Surrogate-model predictions for materials that may not exist (not first-principles results).

ML-r²SCAN run on Rh2SnTaZr3Mg8La (space group I4/m) finished: unscreened free-carrier plasma energy ħω_p = 2.61 eV